Estimates, from a fitted model

# ML-estimated static relative permittivity; ML-estimated CTE [ppm/°C]; ML-estimated bulk modulus B [gigapascals]; ML-estimated volume per atom [Å^3]; ML-estimated Debye temperature θ_D [K]
ReBr4 (rhenium bromide) = 5.6, 29.1, 13, 29.3, 124
Ni0.9Fe0.1O (nickel iron oxide) = 13, 11.0, 190, 9.26, 585
Ca2MgSn2S7 (calcium magnesium tin sulfide) = 12, 11.6, 43, 24.1, 272
Fe3Si2W3O13 = 12, 6.0, 150, 11.11, 426
NaO4VZn = 8, 14.1, 61, 13.36, 397
NaNdNb2O7 (sodium neodymium niobium oxide) = 44, 11.7, 100, 13.21, 430
Ta3Ti4In3Te3O26 = 55, 6.4, 90, 13.20, 379
Fm-3m Be0.22Zn0.78O = 11, 9.5, 160, 10.16, 488
Ti0.25Zr0.25Hf0.05C0.2Sn0.25O2 = 24, 4.9, 150, 11.60, 471
LiCuSbCl3F5 = 5.2, 23.1, 17, 17.40, 215
GdTl4Co3O12 (gadolinium thallium cobalt oxide) = 25, 10.0, 170, 11.90, 326
CoP2PdO7 = 6.8, 9.2, 69, 11.80, 396
N2NbRb = 16, 15.4, 68, 19.52, 299
Pb0.83In0.17Te (lead indium telluride) = 250, 20.9, 39, 33.1, 164
Cs2GeP2 = 10, 24.8, 18, 34.1, 157
Nd4MnS6O = 21, 12.3, 79, 21.1, 270